Estimates, from a fitted model

Each compound, then its ML-estimated electron effective mass [m₀]
SbCl | 0.378
In₀.₉₄Sn₀.₀₆Se | 0.166
MgSnAs₂ | 0.081
CeCd₂Ge₂As₄P | 0.52
PbBr4 | 0.90
Cd₀.₈₇₃₁Ca₀.₀₇₅₉Ba₂CuO₄.₀₂ | 1.83
Al₂NiGe₂O₈ | 1.59